A fitted model's guesses for possibly hypothetical materials

Formula & Theory & Density [g/cm³] \\
\hline
Ge$_{0.08}$Te$_{0.92}$ glass & an ML model of a learned potential & 5.69 \\
Si$_{0.52}$La$_{0.48}$O$_{1.76}$ glass & an ML model of a learned potential & 4.46 \\